{"formula": "tetragonal CsNiPS4", "sg": "I4/mcm", "case": "interchange of one P atom and one Ni atom, charge: 0", "xc": "ML-DFT-r2SCAN", "formation energy of a pair of neighbouring anti-site defects [eV]": 3.04}
{"formula": "hexagonal intermetallic ZrAl", "sg": "P-6m2", "case": "interchange of one Al atom and one Zr atom, charge: 0", "xc": "ML-DFT-r2SCAN", "formation energy of a pair of neighbouring anti-site defects [eV]": 1.97}
{"formula": "orthorhombic intermetallic Mn2IrAl", "sg": "Pmmn", "case": "interchange of one Ir atom and one Al atom, charge: 0", "xc": "ML-DFT-r2SCAN", "formation energy of a pair of neighbouring anti-site defects [eV]": 1.28}
{"formula": "monoclinic neodymium nickel phosphide Nd2NiP", "sg": "P2_1/m", "case": "interchange of one Ni atom and one Nd atom, charge: 0", "xc": "ML-DFT-r2SCAN", "formation energy of a pair of neighbouring anti-site defects [eV]": 4.68}
{"formula": "tetragonal calcium magnesium fluoride CaMgF4", "sg": "I4/mcm", "case": "interchange of one Mg atom and one Ca atom, charge: 0", "xc": "ML-DFT-r2SCAN", "formation energy of a pair of neighbouring anti-site defects [eV]": 1.22}
{"formula": "hexagonal zinc palladium silicide Zn2PdSi3", "sg": "P6/mmm", "case": "interchange of one Pd atom and one Si atom, charge: 0", "xc": "ML-DFT-r2SCAN", "formation energy of a pair of neighbouring anti-site defects [eV]": 0.59}
{"formula": "rhombohedral hafnium iron germanide HfFe6Ge4", "sg": "R-3m", "case": "interchange of one Fe atom and one Ge atom, charge: 0", "xc": "ML-DFT-r2SCAN", "formation energy of a pair of neighbouring anti-site defects [eV]": 1.99}
{"formula": "monoclinic intermetallic Y3RhSn3", "sg": "C2/m", "case": "interchange of one Sn atom and one Rh atom, charge: 0", "xc": "ML-DFT-r2SCAN", "formation energy of a pair of neighbouring anti-site defects [eV]": 1.49}
{"formula": "orthorhombic tungsten cobalt phosphide WCoP", "sg": "Pnma", "case": "interchange of one Co atom and one W atom, charge: 0", "xc": "ML-DFT-r2SCAN", "formation energy of a pair of neighbouring anti-site defects [eV]": 2.01}
{"formula": "La2TiO2", "sg": "I4/mmm", "case": "Ti and La on each other's sites, charge: 0", "xc": "ML-DFT-r2SCAN", "formation energy of a pair of neighbouring anti-site defects [eV]": 3.61}
{"formula": "As4Cu2O", "sg": "Fd-3m", "case": "Cu and As on each other's sites, charge: 0", "xc": "ML-DFT-r2SCAN", "formation energy of a pair of neighbouring anti-site defects [eV]": 1.40}
{"formula": "orthorhombic Ba2Sr4Ta3Ga3O18", "sg": "Pmm2", "case": "interchange of one Ga atom and one Ba atom, charge: 0", "xc": "ML-DFT-r2SCAN", "formation energy of a pair of neighbouring anti-site defects [eV]": 4.48}